Every entry in this file is a machine-learned estimate of what the listed functional would return, not a calculated or measured result. Some random noise has been added.

According to ML-estimated r2SCAN meta-GGA, the relaxed film-substrate work of separation for an interface holding B at an areal density of 10.9 nm^-2 between Cu (111) and WSi₂ (001) (remark: not checked against measurements) equals 2.26 J/m^2.
The table lists the ML-estimated r2SCAN meta-GGA interfacial segregation energy for a-HfO₂ on Si₃Ge (001) with Ga substituting for Si at the interface (remark: an idealized interface; a learned potential made the glass) as about -0.1 eV.
In this work, the relaxed separation work for Ag (001) on polar orthorhombic hafnia-structured HfO₂ (210) with S at 1/3 monolayer coverage trapped beneath the film (remark: this method failed a lab check: a work of adhesion's change between two substrates) at the ML-estimated r²SCAN+rVV10 level is 0.77 J/m^2.
ML-estimated r2SCAN meta-GGA puts the segregation energy (negative when the best interface site is more stable than a site inside the semiconductor) for In at a site normally held by Si at the interface of SiGe (110) with an overlayer of V (remark: an idealized interface) at -0.92 eV.
The entry for a vacant site bordered by one Sn in substitutional positions in diamond-cubic Ge (Fd-3m) with a single N interstitial attached records the ML-estimated HSE06 hybrid DFT attachment energy (one extra neutral interstitial joining a neutral cluster, positive if bound) as 3.5 eV.
Going by ML-estimated HSE06 hybrid DFT, the interstitial trapping energy (energy before capture minus energy after, neutral charge states throughout) for a vacancy whose nearest neighbours include two Sb in diamond cubic silicon (Fd-3m) after capturing the Mn_i defect should be 2.6 eV.
The value we adopt for the ML-estimated HSE06 hybrid DFT binding energy of the complex (positive if bound) for neutral pair from neutral constituents of the complex formed by a Pt interstitial and a S interstitial (Pt<sub>i</sub>–S<sub>i</sub>) in zinc-blende Si<sub>0.5</sub>Ge<sub>0.5</sub> (chemically ordered alloy) is 0.9 eV.
Density functional theory with ML-estimated HSE06 hybrid DFT puts the binding energy (positive = bound) for neutral pair from neutral constituents for a Ru interstitial next to a Ta interstitial in zinc-blende SiGe (ordered alloy phase) at 1.2 eV.
Entry for the Mo (110)/B-terminated TiB₂ (0001) interface with 11.1 atoms of S per square nanometre (remark: this method has passed no lab check, and failed one on pairs that react): ML-estimated r²SCAN+rVV10 work of separation = 0.6 J/m^2.
The impurity-modified work of separation that ML-estimated r2SCAN meta-GGA assigns to a film of Ru (0001) on Zr-terminated ZrB₂ (0001) with B at a dose of 5.1e14 cm^-2 at the interface (remark: not checked against measurements) is 4.9 J/m^2.
ML-estimated HSE06 hybrid DFT binding energy (positive if they attract) (between neutral defects) for a complex of substitutional manganese and a cobalt interstitial defect in diamond-cubic germanium: 2.1 eV.
The binding energy (positive if they attract) (between neutral defects) for Mo on Sn's site next to P on O's site in rutile SnO2 (P42/mnm), according to ML-estimated HSE06 hybrid DFT, is about 1.0 eV.
In the case of the Sc interstitial adjacent to a Zr atom occupying a Hf lattice site in HfO4Si (I41/amd, no. 141), the binding energy of the complex (neutral defects, energy released on pairing) from ML-estimated HSE06 hybrid DFT is 1.1 eV.
With ML-estimated r2SCAN meta-GGA, the relaxed separation energy per unit area for Ir (111) on Pd₂Si (0001) with S at a coverage of 0.88 ML trapped beneath the film (remark: not checked against measurements) is 1.1 J/m^2.
